# Surrogate-model predictions for materials that may not exist (not first-principles results)

ML-DFT (r2SCAN) run on ZrAsP4 (space group P2_1/m, #11) finished: lattice vibrational free energy at 298 K = 12 meV atom⁻¹
ML-r2SCAN+U and HSE06 run on UGeO4 (space group I4_1/a, #88) finished: wavenumber ν̃ of the most intense IR line = 591 1/cm
ML-DFT (r2SCAN) run on ThFe4Cr8 (space group I4/mmm, #139) finished: small-sphere absorption in water over the 400–700 nm range = 10.1 μm²/μm³
ML-r2SCAN+rVV10 run on CoIn2Te4 (space group P-3m1, #164) finished: reflectivity at the dip = 32.8 %
ML-DFT (r2SCAN) run on Ca2MgAu4In3 (space group P2_1, #4) finished: color coordinate L* = 86.6
ML-DFT (r2SCAN) run on Al6WO12 (space group R-3, #148) finished: 12 component of the elastic stiffness tensor in Voigt notation = 162 GPa
ML-DFT (r2SCAN) run on V3Fe20B6 (space group P-3m1, #164) finished: lattice vibrational free energy at 1000 K = -256 meV atom⁻¹
ML-r2SCAN+rVV10 shifted to the HSE06 gap run on Be(BrO3)2 (space group C2/c, #15) finished: ideal solar cell efficiency for a 0.5 μm thick absorber with direct absorption only = 0.0 %
ML-DFT (r2SCAN) run on Ca3LaAl8Ag2Rh6 (space group Cm) finished: reflectivity at 450 nm = 48.8 %
ML-r2SCAN with HSE06 band edges run on Zn4Ta6N12S (space group I-43m), S on Zn's site (remark: further charges may be stable) finished: E_CBM - E(0/-) = 1.33 eV
ML-DFT (r2SCAN) run on Zr4BN (space group Fm-3m, #225) finished: reflectivity at 633 nm = 51.5 %
ML-DFT (r2SCAN) run on double perovskite Sr2HoSbO6 finished: ZPE = 57.6 meV atom⁻¹
ML-r2SCAN+rVV10 run on Ba2CuGe (space group R3m, #160) finished: cohesive energy per atom = 3.53 eV atom⁻¹
ML-r2SCAN+rVV10 run on KCdBr3 (space group P63/mmc) finished: lattice vibrational free energy at 1000 K = -565 meV atom⁻¹
ML-r2SCAN+rVV10 shifted to the HSE06 gap run on RbGaCrCl6 (space group P-31c) finished: birefringence Δn at 589 nm = 0.041
ML-DFT (r2SCAN) run on BeRh2Zn3 (space group P2_1/m, #11) finished: interband contribution to ε_2 at 0.5 eV = 47